crystal & space group & case & functional & result \\
\hline
monoclinic Li$_{2}$CdCl$_{4}$ & P2$_{1}$/m & - & ML-r2SCAN+rVV10 & spin-orbit-corrected cohesive energy E$_{coh}$ 3.11 eV/atom \\
orthorhombic W$_{2}$MoNiB$_{3}$ & Cmcm & - & ML-r²SCAN & bulk modulus of elasticity 329 GPa \\
hexagonal PdZn$_{5}$ & P$\bar{6}$2m & - & ML-r²SCAN & imaginary part of the interband dielectric function at 1 eV 18.2 \\
Cs16Na24Si5Sb20 & Fd-3m & at 300 K & ML-r2SCAN+rVV10 & heat capacity at constant volume (C$_{v}$) 1.15 MJ/(m³ K) \\
monoclinic Sn$_{3}$GeTe$_{4}$ & Pm & temperature: 300 K & ML-r2SCAN+rVV10 & cutoff frequency for 90% of the phonon heat transport 86 cm-1 \\
rhombohedral Gd$_{2}$NS & R$\bar{3}$m & - & ML-r2SCANh & magnetic moment 0.000 Bohr magnetons per atom \\
hexagonal V$_{4}$ZnC$_{3}$ & P6$_{3}$/mmc & - & ML-r²SCAN & Fermi velocity v$_{F}$ (rms) 2.09 ×10⁵ m/s \\
monoclinic MgSi$_{2}$Bi$_{2}$ & Cm & - & ML-r2SCAN+rVV10 & lowest plasmon frequency 14.8 eV \\
monoclinic CsPa$_{16}$Si$_{4}$Se$_{16}$ & C2/m & - & ML-r2SCAN+rVV10 & crystallographic density D$_{x}$ 8.77 g cm⁻³ \\
orthorhombic SnCd$_{2}$Si$_{2}$O$_{7}$ & Pnma & - & ML-r2SCAN shifted to the HSE06 gap & refractive index in the long-wavelength limit 1.88 \\
monoclinic K$_{2}$Sr$_{3}$I$_{8}$ & C2/m & - & ML-r2SCAN shifted to the HSE06 gap + SOC & constringence 24.8 \\
In$_{0.875}$Ga$_{0.125}$As$_{0.5625}$P$_{0.4375}$/Ga$_{0.9375}$Al$_{0.0625}$Sb heterojunction on InP(110) & - & - & ML-HSE06 + SOC & predicted bandgap of the second layer 0.594 eV \\